Surrogate-model predictions

ML-HSE06 run on 4H-SiC, Sn_C-Sb_Si (remark: shallow levels aren't counted) finished: (2+/+) defect level below the bottom of the conduction band = 2.8 eV
ML-estimated HSE06 run on β-Ga₂O₃, Ge_Ga-As_Ga (remark: shallow levels aren't counted) finished: (3+/+) defect level below the bottom of the conduction band = 1.64 eV
estimated HSE06 run on o-HfO₂ (space group Pca2₁), Kᵢ-W_Hf (remark: shallow levels aren't counted) finished: (0/2-) defect level below the bottom of the conduction band = 1.26 eV